ML estimates for possibly hypothetical materials (not calculations)

Crystal & Functional & Remark & Interfacial work of separation [J/m^2] \\
\hline
tetragonal tin(110) on orthorhombic antimony trisulfide (100) & ML-r2SCAN+rVV10 & this method failed a lab check & 0.38 \\
rhombohedral cesium oxide (0001) on rhombohedral RbTmS2(10-14) & ML-r2SCAN+rVV10 & this method failed a lab check & 0.17 \\
tetragonal palladium(II) selenide (100) on cubic calcium telluride (100) & ML-r2SCAN+rVV10 & this method failed a lab check & 0.75 \\
Fd-3m La2Zr2O7(110) on Fm-3m TiN(100) & ML-r2SCAN+rVV10 & this method failed a lab check & 1.00 \\